Estimates from a network trained on simulations for possibly hypothetical materials

| formula | symmetry | method | elastic constant (C12) [GPa] |
|---|---|---|---|
| tetragonal AlCo6Hf5 | I-4, #82 | ML-r2SCAN meta-GGA | 100 |
| monoclinic Al4Ca3Mg2 | C2/m, #12 | ML-r2SCAN meta-GGA | 24 |
| orthorhombic CsO9P3 | C2221, #20 | ML-r2SCAN meta-GGA | 16 |
| monoclinic Ge3Hf3Zn | C2/m, #12 | ML-r2SCAN meta-GGA | 98 |
| monoclinic Ba3BiO4Sn | C2/m, #12 | ML-r2SCAN meta-GGA | 39 |
| tetragonal AlRu2Zn | P4/mmm, #123 | ML-r2SCAN meta-GGA | 159 |
| tetragonal CMgTh | P4/nmm, #129 | ML-r2SCAN meta-GGA | 42 |
| tetragonal Cr3Sn | I4/mmm, #139 | ML-r2SCAN meta-GGA | 50 |
| Sr2Rh4NiGe3 | P4122 | ML-r2SCAN meta-GGA | 83 |
| monoclinic IrSc6Se3 | P21/m, #11 | ML-r2SCAN meta-GGA | 57 |
| Ga2S5 | C2/m | ML-r2SCAN+rVV10 | 14 |
| monoclinic AgCrHfS4 | Cm, #8 | ML-r2SCAN meta-GGA | 23 |
| monoclinic HoLiMo2O8 | P2/c, #13 | ML-r2SCAN meta-GGA | 56 |
| orthorhombic CHfV | Pnma, #62 | ML-r2SCAN meta-GGA | 117 |
| trigonal Ag3Ir6La2Mg6Y | P3m1, #156 | ML-r2SCAN meta-GGA | 81 |
| hexagonal C6Co2La3 | P63/m, #176 | ML-r2SCAN meta-GGA | 80 |
| RbSH·H2O | Cmc21 | ML-r2SCAN+rVV10 | 12 |
| cubic Nb2Se9 | Pa-3, #205 | ML-r2SCAN+rVV10 | 15 |
| orthorhombic AlMo2O8V | Pbam, #55 | ML-r2SCAN+U | 145 |
| monoclinic Ga3LaZr2 | Cm, #8 | ML-r2SCAN meta-GGA | 67 |
| cubic IrMnSiTi | F-43m, #216 | ML-r2SCAN meta-GGA | 167 |
| orthorhombic Al8PdSr3 | Pmn21, #31 | ML-r2SCAN meta-GGA | 32 |
| triclinic Cu3Pd12Sr2 | P-1, #2 | ML-r2SCAN meta-GGA | 104 |
| hexagonal Ge2In3La3Mn | P-62m, #189 | ML-r2SCAN meta-GGA | 42 |